Predictions of a model fitted to DFT for real and hypothetical materials (not simulated directly)

| Formula | Symmetry | Case | Theory | Formation energy [eV] |
|---|---|---|---|---|
| Ti3SiN2 | P63/mmc | neutral N vacancy, N-rich | ML-r2SCAN meta-GGA | 3.45 |
| Tl4Ge7S3 | No. 164 | neutral S-site vacancy, at the S-rich extreme | ML-r²SCAN+rVV10 | 2.36 |
| As2S3 (arsenic trisulfide) | No. 12 | neutral As-site vacancy, at the As-rich extreme | ML-r²SCAN+rVV10 | 1.88 |
| Fe3W | No. 225 | neutral Fe-site vacancy, at the Fe-rich extreme | ML-r2SCAN meta-GGA | 1.74 |